Surrogate-model predictions for known or invented materials:

At the ML-r2SCAN+rVV10 level, Fd-3m LaPt2(111) on C2/m Sc2Si2O7(110) shows a minimum interfacial distance of 2.32 angstrom. At the ML-r2SCAN+rVV10 level, SmSF(001) deposited on CuTe(001) shows a minimum interfacial distance of 3.63 angstrom. According to ML-r2SCAN+rVV10, InPO4(011) deposited on cubic ZnS(100), lattice match 2 has a minimum interfacial distance of 1.97 angstrom. According to ML-r2SCAN+rVV10, TaB2(10-11) deposited on ThTe(110) has a minimum interfacial distance of 2.61 angstrom. At the ML-r2SCAN+rVV10 level, Pm-3m NiAl(110) on Pbam Ca2SnO4(010) shows a minimum interfacial distance of 1.79 angstrom. At the ML-r2SCAN+rVV10 level, LaOF(101) deposited on Zr2InN(0001) shows a minimum interfacial distance of 2.13 angstrom. According to ML-r2SCAN+rVV10, Fm-3m Cs2PbCl6(111) on P63/mmc Ru(10-10) has a minimum interfacial distance of 2.39 angstrom. According to ML-r2SCAN+rVV10, MgWO4(11-1) deposited on YNiSb(110), lattice match 3 has a minimum interfacial distance of 2.10 angstrom. According to ML-r2SCAN+rVV10, NiAl(111) deposited on GaF3(10-11), lattice match 2 has a minimum interfacial distance of 1.74 angstrom. According to ML-r2SCAN+rVV10, BaMg2As2(0001) deposited on BaZrO3(110) has a minimum interfacial distance of 1.92 angstrom. According to ML-r2SCAN+rVV10, MgCN2(01-12) deposited on NaErS2(10-14) has a minimum interfacial distance of 2.48 angstrom. At the ML-r2SCAN+rVV10 level, TiCoSb(110) deposited on SnF3(100) shows a minimum interfacial distance of 1.88 angstrom. According to ML-r2SCAN+rVV10, Fm-3m HoTe(100) on P63/mmc Ru2B3(10-12) has a minimum interfacial distance of 2.42 angstrom. According to ML-r2SCAN+rVV10, I4mm BaSrTi2O6(110) [perovskite (100)] on Fm-3m SrF2(110) has a minimum interfacial distance of 2.03 angstrom. At the ML-r2SCAN+rVV10 level, Mg(10-10) deposited on K2PdCl4(001) shows a minimum interfacial distance of 2.41 angstrom. At the ML-r2SCAN+rVV10 level, Bi2Te2Se(0001) deposited on ThRh3(111) shows a minimum interfacial distance of 2.59 angstrom.